Output of a DFT surrogate for materials that may not exist

ML-r2SCAN+rVV10 with HSE06 band edges predicts that P6_3/mmc Zr2N2S (0001) on C2/c BiVO4 (010) has a band offset VBM(film) − VBM(substrate) of 1.75 eV.
ML-r2SCAN+rVV10 with HSE06 band edges predicts that Pnma YAlO3 (100) on Cmcm La3TaO7 (001), lattice match 2 has a band offset VBM(film) − VBM(substrate) of -1.01 eV.
ML-r2SCAN+rVV10 with HSE06 band edges predicts that Fd-3m C (100) on F-43m InP (110) has a band offset VBM(film) − VBM(substrate) of 0.09 eV.
ML-r2SCAN+rVV10 with HSE06 band edges gives Fm-3m GeTe (111) on P4/nmm ThOS (001) a band offset VBM(film) − VBM(substrate) of 2.14 eV.
ML-r2SCAN+rVV10 with HSE06 band edges gives C2/m Gd3BiO3 (100) on R-3m RbPrSe2 (10-14), lattice match 2 (remark: 4f levels left out) a band offset VBM(film) − VBM(substrate) of 2.73 eV.
ML-r2SCAN+rVV10 with HSE06 band edges gives Fm-3m LiBr (100) on P6_3/mmc InSe (0001) a band offset VBM(film) − VBM(substrate) of -1.41 eV.
ML-r2SCAN+rVV10 with HSE06 band edges gives P3121 Te(10-10) on P-3m1 CaI2(0001) a band offset VBM(film) − VBM(substrate) of 2.27 eV.
ML-r2SCAN+rVV10 with HSE06 band edges gives R-3m RbLaSe2 (11-20) on P4_2/mnm SnO2 (101) a band offset VBM(film) − VBM(substrate) of 1.92 eV.
ML-r2SCAN+rVV10 with HSE06 band edges predicts that P4mm PbTiO3(100) on Pmc21 ScAlN2(010) [wurtzite (10-10)] has a band offset VBM(film) − VBM(substrate) of -0.58 eV.
ML-r2SCAN+rVV10 with HSE06 band edges gives Fm-3m CsH(100) on Cmc21 SrBi2Ta2O9(100) a band offset VBM(film) − VBM(substrate) of 1.92 eV.
ML-r2SCAN+rVV10 with HSE06 band edges gives P4_2/mnm MgSb2O6 (100) on R-3m Ba3V2O8 (01-12) a band offset VBM(film) − VBM(substrate) of -0.80 eV.
ML-r2SCAN+rVV10 with HSE06 band edges predicts that Cmc2_1 Si2N2O (100) on Cmc2_1 K2S3 (010) has a band offset VBM(film) − VBM(substrate) of -2.09 eV.
ML-r2SCAN+rVV10 with HSE06 band edges predicts that F-43m BeTe (110) on P4_2/nmc HfO2 (100), lattice match 2 has a band offset VBM(film) − VBM(substrate) of 3.96 eV.
ML-r2SCAN+rVV10 with HSE06 band edges predicts that Pna2_1 ZnGeN2 (010) on F-43m AlP (110) has a band offset VBM(film) − VBM(substrate) of -0.93 eV.
ML-r2SCAN+rVV10 with HSE06 band edges predicts that F-43m InSb (110) on P-43m Cu3NbS4 (100) has a band offset VBM(film) − VBM(substrate) of 1.16 eV.
ML-r2SCAN+rVV10 with HSE06 band edges gives C2/c MgGeO3 (110) on P-1 Ca2V2O7 (100) a band offset VBM(film) − VBM(substrate) of 0.43 eV.